These calculated values have been blurred a little, so none is exact

1. monoclinic HfO2 (P21/c), Sn_Hf substitution paired with Y in place of one Hf atom: approximate HSE06 ε(0/-1) − E_V 0.78 eV
2. beta-Ga2O3 (C2/m), 1NN complex of a single Zn atom replacing Ga with one F atom in place of a host O atom: approximate HSE06 transition level above valence band (+1/0) 0.53 eV
3. ZrO2 (P21/c), Sc(Zr) diffusing via V(Zr) in the -5 charge state, monoclinic: approximate HSE06 (remark: The guest and the vacancy have formal charges of one sign, so they may repel, and be kept together only by the definition) migration barrier (along [0 0 1]) 2.33 eV
4. α-Al2O3, La_Al substitution paired with Mg replacing an Al atom: approximate HSE06 (remark: the host may rearrange around La_Al–Mg_Al(+1)) (+2/+1) level measured from the valence band maximum -0.17 eV